Learned estimates of DFT results for known or invented materials (not calculations):

With ML-r²SCAN, we obtain for PrVO4 [I41/amd] an ε(0) of 10.9. With ML-r²SCAN+rVV10 with HSE06 band edges, we obtain for Nb(110) [Im-3m]/GeSe(100) [Pnma] (remark: this method failed a lab check) a Φ_Bn of 0.41 eV. With ML-r²SCAN, we obtain for amorphous Zr68Ti23N6Ni3 (remark: a learned potential made the glass) a formation energy E_f of -0.10 eV/atom. Calculations on the (210) surface of Rh8Nb3W2 [P-1] with ML-r²SCAN yield a work function of 4.72 eV.